Machine-learning estimates:

According to ML-HSE06 on a learned potential's paths, migration of the Ca vacancy in CaGeOSe2 (P2_12_12_1) (ion charge: 2, path: the easiest) has a diffusion energy barrier of 0.8 eV.

According to ML-DFT-r2SCAN, the (010) surface of RbZr4Ge5 (Cmcm) has a workfunction of 1.5 eV.

According to ML-r2SCAN+rVV10, amorphous 64.2SnO2·25.7MgO·7Sc2O3·3.2ZnO (remark: a learned potential made the glass) has an energy of formation ΔEf of -2.2 eV atom⁻¹.

According to ML-r2SCAN+rVV10, double-layer FeI2 (remark: this method failed a lab check) has an energy per unit area required to separate the layers of 0.22 J m-2.

At the ML model of the study of adsorption in HSE06 (starting from r2SCAN's structures) level, Bi8Rh5 (100) (P2/m) shows a F adsorption energy (HSE06) of 0.0 eV.

According to ML-HSE06 + SOC, the SiGe (90.625% Ge)/GaP heterojunction, pseudomorphic on GaAs(110) (remark: this method failed a lab check) has a conduction band step from Si0.09375Ge0.90625 to GaP of 0.1 eV.

At the ML-DFT-r2SCAN level, crystalline AgCd on a HfSiO4 substrate, with 4.5 O/nm² at the interface (remark: a learned potential made the glass; this method failed a lab check) shows an effective work function (EWF) of 5.5 eV.

According to ML-DFT-r2SCAN, CuMgLa (101) (C2/m) has a workfunction of 3.1 eV.

At the ML-r2SCAN+rVV10 level, O12H10Br2N2Zn (P-1) shows a B0 of 25 GPa.

According to ML-DFT-r2SCAN, TiIn3Pd2N3 (P4/mmm) has a shear modulus G of 53 GPa.

At the ML-DFT-HSE06 level, HfGe2O6 (110) (C2/c) (from the bulk band edges) shows an ionisation energy of 8.7 eV.

At the ML-r2SCAN+rVV10 level, the brookite-type TiO2(001)–NiAl(110) interface (remark: this method failed a lab check) shows a reversible work per unit area to separate the interface into two free surfaces of 1.1 J m-2.